Estimated by a model fitted to DFT

[ML-estimated r²SCAN+rVV10] P6422 TaSi2 (0001)/Fm-3m Co2MnAl (111) junction: work of separation = 4.71 J m⁻²
[ML-estimated r²SCAN+rVV10] P63/mmc Zn (10-10)/I4/mmm ZrH2 (112) junction: work of separation = 2.17 J m⁻²
[ML-estimated r²SCAN+rVV10] P6/mmm ZrB2 (10-11)/P-3m1 MgAl2C2 (0001) junction (remark: this method failed a lab check: work of separation): work of separation = 2.27 J m⁻²
[ML-estimated r²SCAN+rVV10] Pm-3m LaMg (100)/I4/mmm NbGa3 (001) junction: work of separation = 2.74 J m⁻²
[ML-estimated r²SCAN+rVV10] Cmcm YGe(001) on Pm-3m NbO(100): work of separation = 2.48 J m⁻²
[ML-estimated r²SCAN+rVV10] Pm-3m RuAl (110)/R3m Ga3PO7 (11-20) junction (remark: this method failed a lab check: work of separation): work of separation = 2.44 J m⁻²
[ML-estimated r²SCAN+rVV10] B-terminated ScB2 (0001) (aluminium diboride type)–Pd (001) interface (remark: this method has passed no lab check, and failed one on pairs that react): work of separation = 4.89 J m⁻²
[ML-estimated r²SCAN+rVV10] 4H SiC(0001)B on P63/mmc MoTe2(0001): work of separation = 0.61 J m⁻²
[ML-estimated r²SCAN+rVV10] F-43m NbRuSb(100) on F-43m YNiBi(100): work of separation = 3.29 J m⁻²
[ML-estimated r²SCAN+rVV10] P6/mmm VB2(10-11) on P3121 IrGe4(0001): work of separation = 2.34 J m⁻²
[ML-estimated r²SCAN+rVV10] I41md NbP(001) on Fm-3m Co2MnAl(110): work of separation = 4.2 J m⁻²
[ML-estimated r²SCAN+rVV10] R-3c RhF3 (0001)/Fdd2 PtF4 (100) junction: work of separation = 0.84 J m⁻²